Estimates for ideal, clean interfaces

Calculations on orthorhombic GeSe(001) covered by cubic LaN(100) with ML-estimated r²SCAN+rVV10 yield an interface separation energy of 1.2 J/m^2.
Calculations on cubic InP(111)A covered by cubic Ir(111) with ML-estimated r²SCAN+rVV10 (remark: this method failed a lab check: work of separation) yield an interface separation energy of 3.37 J/m^2.
With ML-estimated r²SCAN+rVV10, we obtain for tetragonal V₃B₂(100) covered by tetragonal CuAl₂(110) an interface separation energy of 3.96 J/m^2.
Calculations on orthorhombic YGe(111) covered by hcp Os(0001) with ML-estimated r²SCAN+rVV10 yield an interface separation energy of 3.2 J/m^2.